Estimated by a model fitted to DFT

## diamond cubic Si (#227), Pd_Si–Sn_Si complex
estimated HSE06 results
binding energy (positive if they attract) (Pd_Si(+2) + Sn_Si(0) → Pd_Si–Sn_Si(+2)): 0.24 eV

## yttrium oxide Y₂O₃ (#206), migration of the P interstitial, bixbyite, 1- charge state
estimated r²SCAN results
migration barrier: 1.39 eV

## diamond-cubic Ge (Fd-3m), Ca on Ge's site next to Se on Ge's site
ML-HSE06 results
binding energy (positive if they attract) (between neutral defects): 2.94 eV

## anatase (O₂Ti), Sr_Ti–Coᵢ complex
surrogate HSE06 results
binding energy (positive if they attract) (Sr_Ti(-2) + Co_i(+1) → Sr_Ti–Co_i(-1)): 0.29 eV

## zinc blende InP (#216), Be_In–Fe_In complex
estimated HSE06 results
binding energy (positive if they attract) (Be_In(-1) + Fe_In(0) + h⁺ → Be_In–Fe_In(0)): 0.22 eV

## wurtzite OZn, Ag_Zn–V_O complex
surrogate HSE06 results
binding energy (positive if they attract) (Ag_Zn(-1) + v_O(0) → Ag_Zn–v_O(-1)): 0.95 eV

## HfO₄Si (#141), Mo_Si–Si_Hf complex
estimated HSE06 results
binding energy (positive if they attract) (Fermi level at the conduction band's bottom): -1 eV

## diamond (C), As_C–Nᵢ complex
surrogate HSE06 results
remark: shallow levels aren't counted
transition level above valence band (+2/+1): 0.45 eV

## zinc-blende GaAs (F-43m), C on As's site next to Mn on Ga's site
ML-predicted HSE06 results
binding energy (positive if they attract) (Fermi level at the conduction band's bottom): -0.36 eV

## indium gallium zinc oxide InGaZnO₄ (#10), Ag_Zn–Se_O complex, compositionally ordered alloy
surrogate HSE06 results
remark: shallow levels aren't counted
transition level above valence band (+3/+1): 0.8 eV

## monoclinic Ga₂O₃, V_Ga–Mnᵢ complex
estimated HSE06 results
binding energy (positive if they attract) (v_Ga(0) + Mn_i(+2) → v_Ga–Mn_i(+2)): 4.06 eV

## SiO2 (P3221), Sb migration by the interstitial mechanism, α-quartz, charge +1
ML-HSE06 results
migration barrier: 0.59 eV

## wurtzite GaN, V_Ga–V_Ga complex
ML-HSE06 results
remark: shallow levels aren't counted
transition level below conduction band (-2/-3): 0.7 eV

## CuAu-I ordered As₂GaIn (#115), O_As–Crᵢ complex, compositionally ordered alloy
surrogate HSE06 results
binding energy (positive if they attract) (O_As(+1) + Cr_i(+1) + 2 e⁻ → O_As–Cr_i(0)): 0.35 eV

## gallium antimonide GaSb (#216), migration of the Hf interstitial, zinc-blende, 2+ charge state
ML-estimated r²SCAN results
migration barrier: 1.6 eV

## rock salt MgO, Be_Mg–Lu_Mg complex
estimated HSE06 results
binding energy (positive if they attract) (Fermi level at the conduction band's bottom): 1.04 eV

## fluorite CaF₂, Si_Ca–Zn_Ca complex
surrogate HSE06 results
binding energy (positive if they attract) (Si_Ca(+2) + Zn_Ca(+2) → Si_Ca–Zn_Ca(+4)): -0.35 eV

## m-HfO₂, Ti_Hf–Cuᵢ complex
surrogate HSE06 results
remark: shallow levels aren't counted
transition level above valence band (+2/+1): 2.39 eV

## rhombohedral AlLaO₃ (#167), Re_Al–Zr_La complex
surrogate HSE06 results
remark: shallow levels aren't counted
transition level above valence band (0/-1): 4.75 eV

## wurtzite AlN, Beᵢ–Nᵢ complex
ML-estimated HSE06 results
binding energy (positive if they attract) (between neutral defects): 2.74 eV

## hafnium zirconium oxide HfZrO₄ (#7), B_Hf–Sc_Hf complex, compositionally ordered alloy
ML-estimated HSE06 results
binding energy (positive if they attract) (B_Hf(-2) + Sc_Hf(-1) → B_Hf–Sc_Hf(-3)): -0.13 eV

## 4H-SiC (P63mc), P on C's site next to a vacancy of Si
ML-predicted HSE06 results
binding energy (positive if they attract) (P_C(+1) + v_Si(-2) → P_C–v_Si(-1)): 3.13 eV

## molybdenite (MoS₂) (#194), defect pair of Ga at the Mo position and vanadium in an interstitial position
ML-HSE06 results
remark: shallow levels aren't counted
transition level above valence band (0/-1): 0.65 eV

## cubic O₃Sc₂ (#206), N_O–Clᵢ complex
ML-HSE06 results
remark: shallow levels aren't counted
transition level above valence band (+1/0): 1.96 eV